Estimates for ideal, clean interfaces

When Fm-3m TaC(100) on Pm-3m NbRh3(100) is calculated with ML-estimated r2SCAN+rVV10, the interfacial work of separation is 3.3 J/m^2.

When P4/nmm TaMoN (001) on Pnma BaCu<sub>2</sub>S<sub>2</sub> (001) is calculated with ML-estimated r2SCAN+rVV10 (remark: this method failed a lab check: work of separation), the interfacial work of separation is 1.5 J/m^2.